# Estimates from a network trained on simulations for possibly hypothetical materials (not simulated directly)

NbRh2Pd [P4/mmm] | ML-r2SCAN, from the Fermi surface | mean plasma frequency 4.8 eV
amorphous Ti0.9Ta0.1O2.05/InAs gate stack | ML-r2SCAN with hybrid band edges (remark: a learned potential made the glass; this method failed a lab check) | electron barrier 2.0 eV
I41md NbAs(103) on Pmn21 Cu2ZnSiS4(010) | ML-r2SCAN+rVV10 with HSE06 band edges (remark: this method failed a lab check) | electron barrier 1.6 eV
orthorhombic CoNb15Bi16 [Fmm2] | ML-r2SCAN meta-GGA | shear modulus 34 GPa
hexagonal HfAlV5Si2O20 [P6322] | ML-HSE06 hybrid DFT | estimated band gap 4.3 eV
triclinic MgAl2S4 (magnesium thioaluminate) [P-1], (100)-oriented surface | ML-r2SCAN+rVV10 | ionization potential 6.5 eV
amorphous In11Ge11Se78 | ML-r2SCAN meta-GGA (remark: a learned potential made the glass) | static dielectric constant 11
KBN2H6 [P21] | ML-r2SCAN, averaged at 300 K, over all directions | mean hole mass 5 mₑ
Tl2B4O7 [P-1], neutral O vacancy, O-rich | ML-r2SCAN meta-GGA | formation energy 5.4 eV
rhombohedral Mg6Ga5N [R-3c] | ML-r2SCAN meta-GGA | bulk modulus 61 GPa
Sr2VO6 [Pnnm] | ML-HSE06 hybrid DFT | electronic permittivity 3.1
Sr0.5Pb0.5SnO3/Sr0.5Pb0.5ZrO3 on KTaO3(001) | an ML model of a dielectric-dependent hybrid + SOC (remark: this method failed a lab check) | electron barrier from the first layer into the second 1.1 eV